Properties predicted by machine learning for possibly hypothetical materials (not calculations):

Within ML-r2SCAN with HSE06 band edges, the dihafnium silicide–4H-SiC(000-1) interface (remark: this method failed a lab check) is found to have a Schottky barrier to the conduction band of 1.05 eV.